monolayer PtSe2 on Cu3Au(111)
functional: ML-r2SCAN+rVV10
unrelaxed work of separation: 1.06 J/m²

AgHg2AlS4 in I-42m, No. 121, H interstitial
functional: ML-hybrid DFT (HSE06)
remark: further charges may be stable
transition level above valence band (+1/0): 1.57 eV

InxGa1−xAs (x = 0.75)/InP heterojunction, strained to GaAs (001)
functional: ML-HSE06 + spin-orbit coupling
remark: this method failed a lab check
electron barrier from the first layer into the second: 0.39 eV

cubic KCl(100) on top of cubic CdSe(110), fit 2
functional: ML-r2SCAN+rVV10
remark: this method failed a lab check
work of separation: 0.23 J/m²